Output of a DFT surrogate for real and hypothetical materials (not simulated directly):

La2GdTe4Pd4PbO4 [P-1] by ML-r2SCAN shifted to the HSE06 gap → birefringence (λ = 589 nm) 0.59
Ag6CuF8 [C2/m] by ML-r2SCAN shifted to the HSE06 gap → index of refraction at 589 nm 1.91